Estimated by a model fitted to DFT

the interface between Ni(001) and PdSi(111) (MnP structure) was studied in surrogate r²SCAN+rVV10 (remark: this method has passed no lab check, and failed one on pairs that react), where its reversible work per unit area to separate the interface into two free surfaces equals 4.17 J/m^2.
Within surrogate r²SCAN+rVV10, tetragonal Ti3Ge(110) with a cubic LaZn(110) overlayer is found to have a work per unit area to separate the interface into two free surfaces of 2.27 J/m^2.
Within surrogate r²SCAN+rVV10, hexagonal Hf5Si3(10-10) with a hexagonal Sm(0001) overlayer is found to have a work per unit area to separate the interface into two free surfaces of 2.93 J/m^2.
trigonal BiPO4(0001) with a trigonal ZrTe2(0001) overlayer was studied in surrogate r²SCAN+rVV10 (remark: this method failed a lab check: work of separation), where its work per unit area to separate the interface into two free surfaces equals 0.26 J/m^2.
tetragonal CuAlTe2(110) with a cubic ZnTe(110) overlayer was studied in surrogate r²SCAN+rVV10, where its work per unit area to separate the interface into two free surfaces equals 0.95 J/m^2.
Within surrogate r²SCAN+rVV10, cubic Tl2PtCl6(111) with a monoclinic ZnWO4(110) overlayer is found to have a work per unit area to separate the interface into two free surfaces of 0.5 J/m^2.
Within surrogate r²SCAN+rVV10, tetragonal Ta3B2(111) with a hexagonal SrPd5(10-10) overlayer is found to have a work per unit area to separate the interface into two free surfaces of 4.78 J/m^2.
the interface between Ir(001) and VC(110) (rock salt structure) was studied in surrogate r²SCAN+rVV10 (remark: this method has passed no lab check, and failed one on pairs that react), where its reversible work per unit area to separate the interface into two free surfaces equals 5.55 J/m^2.
Within surrogate r²SCAN+rVV10, orthorhombic ZnAs(100) with an orthorhombic CdP2(100) overlayer is found to have a work per unit area to separate the interface into two free surfaces of 0.77 J/m^2.
Within surrogate r²SCAN+rVV10, cubic Nb3Pt(110) with a hexagonal ThIr5(10-10) overlayer is found to have a work per unit area to separate the interface into two free surfaces of 5.36 J/m^2.
Within surrogate r²SCAN+rVV10, cubic KMgF3(110) with a cubic Si(110) overlayer is found to have a work per unit area to separate the interface into two free surfaces of 0.88 J/m^2.
Cmmm Ta5B6(010) on P-4m2 InGaSb2(001) [zincblende (100)] was studied in surrogate r²SCAN+rVV10 (remark: this method failed a lab check: work of separation), where its work per unit area to separate the interface into two free surfaces equals 1.78 J/m^2.